ML estimates (not simulated directly).

formula  space group  functional  elastic stiffness constant C13 [GPa]
Ca3Fe2Au  P4/mmm  ML-r2SCAN  30